Approximate values from a learned model for known or invented materials (not first-principles results)

We ran ML-RPBE on the TiB12 (100) surface in Fm-3m and found that its carbon adsorption energy calculated with the RPBE functional is 2.17 eV.
When Si3Te3Pd2Se4Br15 in C2/m is calculated with ML-r2SCAN+rVV10, the electron effective mass is 2.9 m0.
We ran ML-r2SCAN+rVV10 with HSE06 band edges on F-43m CdTe(110) on Fd-3m Si(110), fit 2 and found that its Ev(CdTe) - Ev(Si) is -0.64 eV.
We ran ML-RPBE on the AuAg8Te6 (01-12) surface in R-3 and found that its OH adsorption energy using the revised PBE functional of Hammer, Hansen and Nørskov is 1.00 eV.
When W16H28O2S2Si4 in P-1 is calculated with ML-r2SCAN+rVV10, the effective mass of a hole (m*h) is 4.3 m0.
We ran an ML model of the study of a defect (r2SCAN, against HSE06's band edges) on fluorine replacing oxygen in TiHf3O8 in P-1 (remark: further charges may be stable) and found that its formation energy of the defect with the Fermi level at mid-gap, under growth conditions that favour it is -1.06 eV.
We ran ML-r2SCAN with HSE06's shift on amorphous hafnium zirconium silicon oxide (Hf0.49Zr0.41Si0.1O2) (remark: a learned potential made the glass; this method failed a lab check) and found that its predicted Eg (Tauc) is 5.30 eV.
When VTaAcNa3S6 in P-1 is calculated with ML-DFT (r2SCAN), the predicted VBM–CBM gap is 0.17 eV.
We ran ML-DFT (r2SCAN) on Ru4Sn3Zn11Mn4 in R-3m and found that its plasma frequency ωp is 2.90 eV.
We ran ML-DFT (r2SCAN) on FeCr2 in P-1 and found that its modulus of elasticity in shear is 94 GPa.
When Al alloyed with Pt (T = 550 K) is calculated with ML-DFT (r2SCAN), the grain boundary segregation free energy is -0.57 eV.
We ran ML-r2SCAN with HSE06 band edges on Tl/4H-SiC(000-1) (remark: this method failed a lab check) and found that its n-type Schottky barrier height is 2.36 eV.
We ran an ML model of the study of a defect (r2SCAN+rVV10, against HSE06's band edges) on a hydrogen interstitial defect in CdAg2SiTeSe3 in Cm (remark: further charges may be stable) and found that its formation energy of the defect with the Fermi level at mid-gap, under growth conditions that favour it is 1.51 eV.
We ran ML-DFT (r2SCAN) on MnHf15S32 in R-3m and found that its modulus of elasticity in shear is 23.2 GPa.
When the InCr2Sc2BP (111) surface in I-43m is calculated with ML-r2SCAN+rVV10, the surface energy per unit area is 1.69 J m⁻².
When Rb12I6Br3ClF2 in R3m is calculated with ML-hybrid DFT (HSE06), the predicted VBM–CBM gap is 4.85 eV.
When Hf4Mg3As in R-3m is calculated with ML-DFT (r2SCAN), the B0 is 84 GPa.
When the (110) surface of MnNiAl4 in P4/mmm is calculated with ML-DFT (r2SCAN), the surface energy per unit area is 1.47 J m⁻².
When SrLiP in P-62m is calculated with ML-hybrid DFT (HSE06), the high-frequency relative permittivity is 6.89.
When NiInCrO in P4_2/mmc is calculated with ML-DFT (r2SCAN), the plasma frequency ωp is 3.34 eV.
When the (21-30) surface of HfTi3 in P63/mmc is calculated with ML-DFT (r2SCAN), the workfunction is 3.54 eV.
We ran ML-DFT (r2SCAN) on the KCa3C4O12 (01-12) surface in R32 and found that its surface energy per unit area is 0.48 J m⁻².
We ran ML-r2SCAN+rVV10 with HSE06 band edges on 1L WSi2N4 contacted by CoSi2(110) (remark: this method failed a lab check) and found that its n-type Schottky barrier height is 1.78 eV.
We ran ML-r2SCAN+U on Na4BrCl3O12 in Pm (remark: without LO-TO splitting) and found that its highest-frequency Γ mode without LO–TO splitting is 1109 cm^-1.